These calculated values have been blurred a little, so none is exact.

Density functional theory with approximate HSE06 with spin–orbit coupling puts the segregation energy from the bulk for the P-on-Ge substitutional defect with 1 Ti and 3 Ge neighbours in the amorphous Ti0.50(Si,Ge)0.50 overlayer on Si0.5Ge0.5 (contact sample 11, site 3) at about -1.08 eV.
Approximate r2SCAN (VASP, relaxed) puts the segregation energy from the bulk for the indium impurity occupying germanium site 3 in plane 3, surrounded by 2 Ge and 2 Si, at an amorphous Ti0.50(Si,Ge)0.50 contact on Si0.5Ge0.5 (sample 3) at about -0.30 eV.
Here the segregation energy from the bulk for sample 26 of silicon contacted by amorphous Ti0.50Si0.50 with the Si atom at site 2 of plane 2 (adjacent to 1 Ti and 4 Si) replaced by B is given by approximate r2SCAN (VASP, unrelaxed, k points: 4) as about -0.99 eV.
We consider the boron dopant replacing germanium at site 6 of plane 1, next to 1 Ti, 1 Ge and 2 Si atoms, in an amorphous Ti0.50(Si,Ge)0.50 contact to Si0.5Ge0.5 (wide sample 6), for which the approximate r2SCAN (Ansatz, on VASP's structure, k points: 3) segregation energy from the bulk is about 0.43 eV.
The predicted segregation energy from the bulk for the phosphorus interstitial at site 2 (3 Ti and 5 Si neighbours) in an amorphous Ti0.50Si0.50 contact layer on silicon (sample 23), using approximate r2SCAN (VASP, unrelaxed, k points: 2), is about 2.56 eV.
Based on approximate HSE06 with spin–orbit coupling, the segregation energy from the bulk for In_Si at the a-Ti0.50(Si,Ge)0.50/Si0.5Ge0.5 interface (layer 1, site 5, neighbors: 4 Ti + 2 Si, wide sample 4) is estimated at -0.7 eV.
